Machine-learning estimates, not calculations

Formula, Space group, System, Method, Remark, Result
monoclinic hafnium dioxide, P2_1/c, Na-on-Hf substitution paired with a Na-on-Hf substitution (Na_Hf–Na_Hf), surrogate HSE06, shallow levels aren't counted, transition level ε(0/-) measured from the VBM 0.88 eV
m-zirconium oxide, -, Si-on-Zr substitution paired with N at an interstitial site (Si_Zr–N_i), ML-HSE06, shallow levels aren't counted, transition level ε(-/2-) measured from the VBM 3.67 eV
cubic diamond (carbon), -, Ga at a substitutional site paired with Cu at an interstitial site (Ga_C–Cu_i), ML-estimated HSE06, shallow levels aren't counted, transition level ε(0/-) measured from the VBM 4.75 eV
3C-silicon carbide, -, F-on-Si substitution paired with a N-on-C substitution (F_Si–N_C), ML-HSE06, shallow levels aren't counted, transition level ε(0/-) measured from the VBM 2.18 eV
α-quartz silicon dioxide, P3_221, As-on-O substitution paired with a F-on-O substitution (As_O–F_O), surrogate HSE06, shallow levels aren't counted, transition level ε(0/2-) measured from the VBM 6.46 eV
silicon, -, Bi at a substitutional site paired with vanadium at a substitutional site, ML-HSE06, shallow levels aren't counted, transition level ε(2+/+) measured from the VBM 0.17 eV
theta-aluminium oxide, -, As-on-Al substitution paired with a Si-on-Al substitution (As_Al–Si_Al), ML-estimated HSE06, shallow levels aren't counted, transition level ε(+/-) measured from the VBM 5.23 eV
gallium(III) arsenide, -, Se-on-As substitution paired with N at an interstitial site (Se_As–N_i), estimated HSE06, shallow levels aren't counted, transition level ε(+/0) measured from the VBM 0.14 eV
wurtzite AlN, P63mc, Fe on Al's site next to interstitial K, ML-HSE06, shallow levels aren't counted, transition level ε(0/-) measured from the VBM 5.54 eV
cubic yttrium(III) oxide, -, C-on-O substitution paired with Mn at an interstitial site (C_O–Mn_i), ML-HSE06, shallow levels aren't counted, transition level ε(8+/7+) measured from the VBM 1.29 eV
rutile germanium oxide, -, Ti-on-Ge substitution paired with Cr at an interstitial site (Ti_Ge–Cr_i), ML-predicted HSE06, shallow levels aren't counted, transition level ε(3+/2+) measured from the VBM 1.3 eV
h-BN, P63/mmc, La on B's site next to a vacancy of B, estimated HSE06, shallow levels aren't counted, transition level ε(+/0) measured from the VBM 1.76 eV
wurtzite GaN, P63mc, Li on Ga's site next to Re on Ga's site, ML-estimated HSE06, shallow levels aren't counted, transition level ε(+/0) measured from the VBM 1.3 eV